Q: What does ML-DFT (r2SCAN) give for AlCa$_2$GeN [P2$_1$/m, no. 11]?
A: The volumetric mass density is 3.22 g/cm^3.